Machine-learning estimates, not calculations

Within ML-predicted r2SCAN+rVV10, Ti$_2$AlN(0001) on top of copper diselenide (001) is found to have a work per unit area to separate the interface into two free surfaces of 4.24 J m-2.

Within ML-predicted r2SCAN+rVV10, Fddd TiGe2(111) on Pm-3n V3Sn(100) is found to have a work per unit area to separate the interface into two free surfaces of 3.36 J m-2.